Surrogate-model predictions

{"formula": "Fd-3m YIr2(111) on Fm-3m Pb(100)", "xc": "ML-estimated r²SCAN+rVV10", "work of interfacial separation [J/m^2]": 2.46}
{"formula": "NbIr3 (100) on top of nickel monoboride (111)", "xc": "ML-estimated r²SCAN+rVV10", "work of interfacial separation [J/m^2]": 4.96}
{"formula": "iron (110) on top of ZrNi3 (10-11)", "xc": "ML-estimated r²SCAN+rVV10", "work of interfacial separation [J/m^2]": 4.25}
{"formula": "MgCu2 (100) on top of dimolybdenum boride (001)", "xc": "ML-estimated r²SCAN+rVV10", "work of interfacial separation [J/m^2]": 3.32}
{"formula": "lanthanum fluoride selenide (10-10) on top of Nb2Se9 (001)", "xc": "ML-estimated r²SCAN+rVV10", "work of interfacial separation [J/m^2]": 0.35}
{"formula": "Cmcm YGe(010) on I4/mcm Ni2B(110)", "xc": "ML-estimated r²SCAN+rVV10", "work of interfacial separation [J/m^2]": 3.31}
{"formula": "F-43m InAs(110) on Pnma Ca2Si(011)", "xc": "ML-estimated r²SCAN+rVV10", "work of interfacial separation [J/m^2]": 1.29}
{"formula": "disilicon dinitride oxide (100) on top of gallium fluoride (0001)", "xc": "ML-estimated r²SCAN+rVV10", "work of interfacial separation [J/m^2]": 2.19}
{"formula": "Pm-3n Nb3Sn(100) on Fm-3m La(111)", "xc": "ML-estimated r²SCAN+rVV10", "work of interfacial separation [J/m^2]": 2.7}
{"formula": "tungsten disilicide (101) on top of zinc pyrovanadate (111)", "xc": "ML-estimated r²SCAN+rVV10", "remark": "this method failed a lab check: work of separation", "work of interfacial separation [J/m^2]": 1.84}
{"formula": "I4/mcm Fe2B(101) on P-3m1 ZrSe2(0001)", "xc": "ML-estimated r²SCAN+rVV10", "remark": "this method failed a lab check: work of separation", "work of interfacial separation [J/m^2]": 1.04}
{"formula": "VTc (100) on top of cobalt aluminide (110)", "xc": "ML-estimated r²SCAN+rVV10", "work of interfacial separation [J/m^2]": 4.23}
{"formula": "titanium diboride (0001) on top of hafnium monosilicide (110)", "xc": "ML-estimated r²SCAN+rVV10", "work of interfacial separation [J/m^2]": 3.89}
{"formula": "hafnium (10-10) on top of Ca4Sb2O (001)", "xc": "ML-estimated r²SCAN+rVV10", "remark": "this method failed a lab check: work of separation", "work of interfacial separation [J/m^2]": 1.5}
{"formula": "PaAs (100) on top of Ca2AsI (10-14)", "xc": "ML-estimated r²SCAN+rVV10", "remark": "this method failed a lab check: work of separation", "work of interfacial separation [J/m^2]": 0.59}
{"formula": "cesium auride (110) on top of nickel oxide (100)", "xc": "ML-estimated r²SCAN+rVV10", "work of interfacial separation [J/m^2]": 0.6}
{"formula": "P6/mmm YCu5(10-10) on R-3m LiPb(10-11)", "xc": "ML-estimated r²SCAN+rVV10", "work of interfacial separation [J/m^2]": 1.79}
{"formula": "platinum digermanide (110) on top of cadmium telluride (100)", "xc": "ML-estimated r²SCAN+rVV10", "remark": "this method failed a lab check: work of separation", "work of interfacial separation [J/m^2]": 0.51}
{"formula": "titanium disilicide (010) [Fddd] on top of cadmium germanium arsenide (110)", "xc": "ML-estimated r²SCAN+rVV10", "remark": "this method failed a lab check: work of separation", "work of interfacial separation [J/m^2]": 1.57}
{"formula": "tin monoxide (001) on top of ScAuSn (110)", "xc": "ML-estimated r²SCAN+rVV10", "work of interfacial separation [J/m^2]": 0.84}
{"formula": "Fm-3m Rb2S(110) on R3m BaTiO3(11-20)", "xc": "ML-estimated r²SCAN+rVV10", "work of interfacial separation [J/m^2]": 0.82}
{"formula": "palladium silicide (10-10) on top of trinickel silicide (110)", "xc": "ML-estimated r²SCAN+rVV10", "work of interfacial separation [J/m^2]": 4.15}
{"formula": "titanium monoselenide (10-10) on top of CuBS2 (110)", "xc": "ML-estimated r²SCAN+rVV10", "remark": "this method failed a lab check: work of separation", "work of interfacial separation [J/m^2]": 0.62}
{"formula": "lanthanum borate (100) on top of neodymium orthoborate (100)", "xc": "ML-estimated r²SCAN+rVV10", "work of interfacial separation [J/m^2]": 2.1}